- N1 O4 Sc1 [Pnc2]: ML-r2SCAN hole Frohlich coupling 6.0
- Br5 Rb1 Sr2 [I4/mcm]: ML-r²SCAN+rVV10 and r²SCAN hole Frohlich coupling 7.7
- O11 Sb6 Sr1 [Pmna]: ML-r2SCAN hole Frohlich coupling 4.8
- Li1 Na1 Nd1 O4 Sm1 [Cc]: ML-r2SCAN hole Frohlich coupling 5.7